Output of a DFT surrogate for materials that may not exist (not calculations):

Calculations on PbSe(100) with a cubic LaAlO$_{3}$(110) overlayer with ML-r2SCAN+rVV10 with HSE06 band edges yield a VBO (LaAlO$_{3}$ relative to PbSe) of -2.8 eV.
With ML-r2SCAN+rVV10 with HSE06 band edges, we obtain for Cu$_{2}$ZnSnS$_{4}$(100) with a CaGe$_{2}$O$_{5}$(100) overlayer a VBO (CaGe$_{2}$O$_{5}$ relative to Cu$_{2}$ZnSnS$_{4}$) of -3.1 eV.